crystal, symmetry, system, method, remark, result
MgO, -, chlorine at the oxygen position (Cl_O), ML-r²SCAN with HSE06 band edges, further charges may be stable, transition level above valence band (+1/0) 6.51 eV
TiMo2Al, P42/mmc, -, ML-r²SCAN, -, estimated band gap 0.00 eV
Ga5HfAs5S11, "P-4n2, #118", -, ML-r²SCAN+rVV10, -, hole mass 1.55 m_e
amorphous La55Si24Hf16Ta5 oxide, -, -, ML-r²SCAN with HSE06's shift, a learned potential made the glass; this method failed a lab check, estimated Tauc gap 5.56 eV
ZrAg contact to BeTe(001), -, -, ML-r²SCAN with HSE06 band edges, this method failed a lab check, electron barrier 1.52 eV
TiCdRb2Se4, "P21, #4", -, ML-HSE, -, estimated band gap 2.75 eV
Na(110)/O-terminated PdCoO2(0001), -, -, ML-r²SCAN+rVV10, this method failed a lab check, work of separation 2.42 J/m²
RhFeV4S4O4, "C2/m, #12", "single Rh ↔ V site swap, charge: 0", ML-r²SCAN, -, energy to exchange two nearby atoms 0.89 eV